Neither calculated nor measured, every value below is a machine-learned model's estimate of what the named method would find. Some random noise has been added.

Checked the surrogate r2SCAN segregation energy (energy change on moving the dopant from inside the semiconductor to its most stable interface site) for an interface between Y3Si5 (AlB2 type with ordered vacancies) and Ge(111) containing the N interstitial (remark: an idealized interface) and got about -3.8 eV.
Surrogate HSE06 predicts the pair dissociation energy (energy needed to split the neutral pair into isolated neutral defects) for a pair of adjacent defects in SiGe (F-43m) comprising substitutional Al on the Ge site and a single F atom replacing Ge to be 0.9 eV.
[surrogate r2SCAN] The segregation energy (dopant energy at the best interface site minus that inside the semiconductor) for a single As atom replacing Si sitting between the SrSi film and the Si(110) surface (remark: an idealized interface) is -1.51 eV.
The short answer is that the surrogate HSE06 neutral complex binding energy for the S_i defect and one Mo atom in place of a host Ge atom side by side in germanium is about 1.71 eV.
The surrogate HSE06 number for the neutral-pair binding energy of the 1NN complex of the In_Si substitutional defect with a single Zn atom replacing Ge in SiGe, ordered as zinc blende (the real alloy is random) is about 0.29 eV.
For the cluster binding energy (isolated neutral vacancy and dopants minus the neutral cluster) for a single SBV defect in silicon, the surrogate HSE06 value is about 3.74 eV.
[surrogate r2SCAN] The dopant segregation energy for the amorphous SiO2/Si(001) heterointerface hosting one Hf atom in an interstitial position (remark: an idealized interface; a learned potential made the glass) is -1.36 eV.
The surrogate HSE06 result for the defect-defect binding energy of cuprite Cu2O containing interstitial Mo and the Te_O substitutional defect as nearest neighbours (remark: all defects neutral) is 0.5 eV.
When interstitial N at the amorphous Al2Si2O7/Ge(001) interface (remark: an idealized interface; a learned potential made the glass) is treated with surrogate r2SCAN, the segregation energy (final minus initial energy as the dopant leaves the semiconductor interior for the best interface site) is about -0.82 eV.
Estimated neutral-pair binding energy (positive when the pair is more stable than its separate neutral parts) for the S_N substitutional defect with the H_N substitutional defect as its nearest neighbour in BN (P63/mmc) (surrogate HSE06): 5.79 eV.
The table lists the surrogate HSE06 defect-defect binding energy for a pair of adjacent defects in SiGe, ordered as zinc blende (the real alloy is random) comprising a vacancy left by a missing Si atom and Fe at a site normally held by Ge (remark: all defects neutral) as 1.95 eV.
For a vacancy decorated with three S and one Be on adjacent substitutional sites in Ge (Fd-3m) (remark: all defects neutral), the total binding energy at the surrogate HSE06 level of theory is about 7.21 eV.
This section concerns GaSb containing Ni substituting for Ga and the Ga monovacancy as nearest neighbours, whose defect binding energy (pair and separate parts all uncharged, positive means bound) in surrogate HSE06 is about 0.0 eV.
With the surrogate HSE06 functional, the binding energy (energy released when two neutral defects form a neutral pair) for a pair of adjacent defects in Cu2O comprising P occupying one O site and the V_Cu defect works out to 0.5 eV.
Question: For the Li interstitial attached to a vacancy decorated with one Be on adjacent substitutional sites in Si (Fd-3m) (remark: all defects neutral), what is the incremental interstitial binding energy in surrogate HSE06? Answer: 1.9 eV.
Here the pair binding energy (energy of the isolated neutral defects minus that of the neutral pair) for one Si atom in place of a host In atom next to Ag on the Ga sublattice in In0.5Ga0.5As, with In and Ga in alternate (001) planes (the real alloy is mostly random) is given by surrogate HSE06 as 0.8 eV.
The neutral-pair binding energy (positive when the pair is more stable than its separate neutral parts) obtained with surrogate HSE06 for a defect pair in Si (Fd-3m) with Ti on a host lattice site next to the F_i defect is 1.9 eV.
